Within ML-r²SCAN, Y₉Al₂InN₆ (space group #194) is found to have an orientation-averaged linear expansion coefficient α(300 K) of 8.8 ppm/K.

MnRh3Sb4 (space group Pbam) was studied in ML-r²SCAN, where its K_0 equals 117 GPa.

ZrGe₂(021) (Cmcm) on top of Al₂O₃(0001) (R3̄c) was studied in ML-r²SCAN+rVV10 (remark: this method failed a lab check), where its work of separation per unit area equals 0.93 J/m².

MgMo₃C (space group #129) was studied in ML-r²SCAN, where its ΔE_f equals 0.00 eV/atom.

the GaAs₁₋ₓSbₓ (x = 0.25)/Al₀.₇₅Ga₀.₂₅As₀.₈₁₂₅P₀.₁₈₇₅ heterojunction, strained to In₀.₂₅Al₀.₇₅As (001) was studied in ML-HSE06 + SOC (remark: this method failed a lab check), where its band offset VBM(GaAs₀.₇₅Sb₀.₂₅) − VBM(Al₀.₇₅Ga₀.₂₅As₀.₈₁₂₅P₀.₁₈₇₅) equals 0.68 eV.

the GaAs₁₋ₓPₓ (x = 0.3125)/Cd₀.₀₆₂₅Mg₀.₉₃₇₅S₀.₉₃₇₅Te₀.₀₆₂₅ heterojunction, strained to GaAs (001) was studied in ML-HSE06 + SOC (remark: this method failed a lab check), where its band offset CBM(Cd₀.₀₆₂₅Mg₀.₉₃₇₅S₀.₉₃₇₅Te₀.₀₆₂₅) − CBM(GaAs₀.₆₈₇₅P₀.₃₁₂₅) equals 0.26 eV.

BiTa₂₉N₅₀ (space group #38) was studied in ML-r²SCAN, where its K_0 equals 244 GPa.

Within ML-r²SCAN, a (101)-oriented surface of BaCu₂O₄ (space group #88) (from the bulk band edges) is found to have an ionization potential (IP) of 4.07 eV.

Within ML-r²SCAN, Zr₃Nb on a-Al₂O₃ (remark: a learned potential made the glass) is found to have a rigid work of separation of 3.69 J/m².

CaPdSeO₆ (space group #149) was studied in ML-r²SCAN, where its static dielectric constant ε_0 equals 10.3.

RbKTl2O2 (space group Cm) was studied in ML-r²SCAN, where its ΔE_f equals -1.05 eV/atom.

Within ML-r²SCAN+rVV10, ZrTaPO₆F₂ (space group #81) (calculated at 300 K) is found to have a monoisotopic lattice thermal conductivity of 4.5 W/(m·K).